Surrogate-model predictions for known or invented materials:

trigonal Ti20Ta4C12As in P-3m1
functional: ML-r2SCAN
electronic density of states at the Fermi level N(E_F): 0.477 per eV per atom